Q: What does ML-r2SCAN+rVV10 give for rhombohedral CsICl2(01-12) with a cubic FeNi3(111) overlayer (remark: this method failed a lab check)?
A: The ideal work of separation (W_sep) is 1.41 J m⁻².

Task: estimate the ML-r2SCAN+rVV10 result for monoclinic Zn2V2O7(110) with an orthorhombic Zn2SnO4(001) [spinel (100)] overlayer, coincidence cell 2 (remark: this method failed a lab check).
Answer: ideal work of separation (W_sep) 1.20 J m⁻²

Q: What does ML-r2SCAN+rVV10 give for antifluorite Ir2P(111) with an α-Ta(110) overlayer (remark: this method failed a lab check)?
A: The ideal work of separation (W_sep) is 5.00 J m⁻².

Q: What does ML-r2SCAN+rVV10 give for cubic GaP(110) with a fcc Au(100) overlayer (remark: this method failed a lab check)?
A: The ideal work of separation (W_sep) is 1.47 J m⁻².

Q: What does ML-r2SCAN+rVV10 give for cubic AlAs(110) with a cubic AgCl(100) overlayer, coincidence cell 2 (remark: this method failed a lab check)?
A: The ideal work of separation (W_sep) is 0.97 J m⁻².

Q: What does ML-r2SCAN+rVV10 give for P-3m1 Ag2BaS2(0001) on Fm-3m Cu(111), fit 2 (remark: this method failed a lab check)?
A: The ideal work of separation (W_sep) is 1.46 J m⁻².

Task: estimate the ML-r2SCAN+rVV10 result for cubic KMgF3(100) with a defect chalcopyrite ZnAl2Se4(001) overlayer (remark: this method failed a lab check).
Answer: ideal work of separation (W_sep) 0.69 J m⁻²

Task: estimate the ML-r2SCAN+rVV10 result for cubic ZrN(100) with a tetragonal NbAs(103) overlayer (remark: this method failed a lab check).
Answer: ideal work of separation (W_sep) 1.84 J m⁻²

Q: What does ML-r2SCAN+rVV10 give for cubic InP(110) with a CdSb-type ZnAs(010) overlayer (remark: this method failed a lab check)?
A: The ideal work of separation (W_sep) is 1.02 J m⁻².

Task: estimate the ML-r2SCAN+rVV10 result for cubic TiN(100) with a tetragonal CuAu(101) overlayer, coincidence cell 2 (remark: this method failed a lab check).
Answer: ideal work of separation (W_sep) 1.62 J m⁻²

Task: estimate the ML-r2SCAN+rVV10 result for cubic ZrB12(100) with a cubic LuPd(110) overlayer (remark: this method failed a lab check).
Answer: ideal work of separation (W_sep) 3.28 J m⁻²

Q: What does ML-r2SCAN+rVV10 give for trigonal Ta2C(01-11) with a monoclinic ZrO2(11-1) overlayer (remark: this method failed a lab check)?
A: The ideal work of separation (W_sep) is 2.25 J m⁻².

Task: estimate the ML-r2SCAN+rVV10 result for orthorhombic GeS(001) with a cubic MgAl2O4(110) overlayer (remark: this method failed a lab check).
Answer: ideal work of separation (W_sep) 0.68 J m⁻²

Q: What does ML-r2SCAN+rVV10 give for hexagonal MoTe2(0001) with an AlB2-type YSi2(10-11) overlayer (remark: this method failed a lab check)?
A: The ideal work of separation (W_sep) is 0.44 J m⁻².

Q: What does ML-r2SCAN+rVV10 give for TiO2(110) [P4_2/mnm] with a D03 LaMg3(110) overlayer, coincidence cell 2 (remark: this method failed a lab check)?
A: The ideal work of separation (W_sep) is 2.16 J m⁻².

Q: What does ML-r2SCAN+rVV10 give for 4H SiC(10-10) on P42/mnm TiO2(100), fit 2 (remark: this method failed a lab check)?
A: The ideal work of separation (W_sep) is 1.68 J m⁻².

Task: estimate the ML-r2SCAN+rVV10 result for Pm-3m TmIn3(110) on Fm-3m LaTe(100) (remark: this method failed a lab check).
Answer: ideal work of separation (W_sep) 1.24 J m⁻²

Q: What does ML-r2SCAN+rVV10 give for orthorhombic Sr3Sn2O7(100) with an orthorhombic Cu3Sn(001) overlayer, coincidence cell 2 (remark: this method failed a lab check)?
A: The ideal work of separation (W_sep) is 0.78 J m⁻².

Task: estimate the ML-r2SCAN+rVV10 result for orthorhombic LiC(011) with a cubic ZnSe(111)B overlayer (remark: this method failed a lab check).
Answer: ideal work of separation (W_sep) 0.73 J m⁻²

Task: estimate the ML-r2SCAN+rVV10 result for L12 NbIr3(111) with a hexagonal Mg(10-11) overlayer (remark: this method failed a lab check).
Answer: ideal work of separation (W_sep) 3.41 J m⁻²

Q: What does ML-r2SCAN+rVV10 give for hexagonal LiPd(10-10) with a trigonal BaMg2As2(0001) overlayer (remark: this method failed a lab check)?
A: The ideal work of separation (W_sep) is 1.89 J m⁻².

Task: estimate the ML-r2SCAN+rVV10 result for hexagonal MoC(11-20) with a face-centered cubic Ag(111) overlayer, coincidence cell 3 (remark: this method failed a lab check).
Answer: ideal work of separation (W_sep) 2.37 J m⁻²

Q: What does ML-r2SCAN+rVV10 give for trigonal Ge2Sb2Te5(0001) with a tetragonal CuGaSe2(101) overlayer (remark: this method failed a lab check)?
A: The ideal work of separation (W_sep) is 0.29 J m⁻².

Task: estimate the ML-r2SCAN+rVV10 result for trigonal HfTe2(0001) with a tetragonal BiOCl(001) overlayer (remark: this method failed a lab check).
Answer: ideal work of separation (W_sep) 0.25 J m⁻²

Task: estimate the ML-r2SCAN+rVV10 result for α-Al(110) with an orthorhombic V3B4(001) overlayer, coincidence cell 2 (remark: this method failed a lab check).
Answer: ideal work of separation (W_sep) 3.83 J m⁻²

Q: What does ML-r2SCAN+rVV10 give for hexagonal NiSb(10-10) with a η′-Cu6Sn5(001) overlayer (remark: this method failed a lab check)?
A: The ideal work of separation (W_sep) is 1.51 J m⁻².

Task: estimate the ML-r2SCAN+rVV10 result for orthorhombic Sr3P4(010) with a tetragonal AgGaS2(110) overlayer (remark: this method failed a lab check).
Answer: ideal work of separation (W_sep) 0.92 J m⁻²

Task: estimate the ML-r2SCAN+rVV10 result for tetragonal LaOCl(001) with an orthorhombic Ag2GeO3(001) overlayer (remark: this method failed a lab check).
Answer: ideal work of separation (W_sep) 0.90 J m⁻²

Task: estimate the ML-r2SCAN+rVV10 result for Fddd Sc2S3(001) on C2/m As2Te3(100) (remark: this method failed a lab check).
Answer: ideal work of separation (W_sep) 0.30 J m⁻²

Q: What does ML-r2SCAN+rVV10 give for monoclinic V2O5(001) with an orthorhombic Gd3NbO7(111) overlayer (remark: this method failed a lab check)?
A: The ideal work of separation (W_sep) is 0.80 J m⁻².

Task: estimate the ML-r2SCAN+rVV10 result for Fm-3m CaO(100) on I4/mcm FeSn2(110) (remark: this method failed a lab check).
Answer: ideal work of separation (W_sep) 0.73 J m⁻²

Q: What does ML-r2SCAN+rVV10 give for Fm-3m Yb(100) on Fd-3m C(110) (remark: this method failed a lab check)?
A: The ideal work of separation (W_sep) is 3.56 J m⁻².